Approximate values: calculated results with some random noise added.

Note that the approximate HSE06+SOC VBO (first layer relative to the second layer) for In0.25Ga0.75P/Al0.625Ga0.375As on GaAs(001) is about -0.12 eV.
Turning to Si₁₋ₓGeₓ (x = 0.5)/Si on Si₀.₅Ge₀.₅(110), the approximate HSE06+SOC VBO (first layer relative to the second layer) amounts to 0.5 eV.
Turning to the Ge-C pair (Ge(Al)–C(O)) in alpha-Al₂O₃ (R-3c) (remark: C_O–Ge_Al(-3) has rearranged away from the named sites), the approximate r2SCAN (3-/1-) level relative to the valence band maximum amounts to about 5.85 eV.
System: a CuInSe₂(110)/Ge(110) heterostructure; functional: approximate r2SCAN+rVV10 with HSE06 band edges; VBO (film relative to the substrate): about -1.12 eV.
The entry for tin occupying Ge or Si lattice sites at the interface of Si₀.₇₅Ge₀.₂₅ on (001)-oriented silicon (0.42×10¹⁴ per cm²) (remark: the alloy is an ordered stand-in) records the approximate r2SCAN ΔE_seg (bulk Si → interface) as about 0.03 eV.
At the approximate r2SCAN level, the E_rel (lowest found at r = 3.39 Å, q = 0, zero at the nearest pair) for the P-N pair (P(Ge)–N(O)) in α-quartz GeO₂ (P3₁21) is 0.53 eV.
Estimated band offset shift (Ge − Si) for tin occupying Ge or Si lattice sites at the interface of germanium on (110)-oriented silicon (1.59×10¹⁴ per cm²) (approximate r2SCAN): about 0.00 eV.
Here the complex binding energy (energy cost of separating the pair) for neutral pair from neutral constituents for the P-Be pair (P(In)–Be(In)) in zinc blende InP (F-43m) is given by approximate HSE06 as about 1.77 eV.
Approximate PBE0 predicts the (5+/7+) level relative to the valence band maximum for the H-C pair (Hᵢ–C(O)) in monoclinic ZrO₂ (remark: C_O–H_i(+7) may not be converged; C_O–H_i(+5) may not be converged) to be 2.8 eV.
Approximate r2SCAN with HSE06 band edges n-SBH for VP deposited on 6H-SiC(000-1) (remark: this method failed its lab check): about 0.90 eV.
Next is a solid solution of antimony in gold at a temperature of 600 K, where approximate r2SCAN puts the ΔG_seg at grain boundaries at about -0.40 eV.
